Q: What does ML-r²SCAN+rVV10 with HSE06 band edges give for a K2MgH4(001)/SrMg2Bi2(0001) heterostructure?
A: The conduction band lineup (film measured from the substrate) is 0.83 eV.